Output of a DFT surrogate for known or invented materials (not simulated directly)

Y6BiAs3S2 (space group C2/m, #12) / ML-r²SCAN / smallest principal Drude plasma energy ħω_p: 3.68 eV
BaTe6 (space group P21/m, #11) / ML-r2SCAN+rVV10 / smallest principal Drude plasma energy ħω_p: 0.79 eV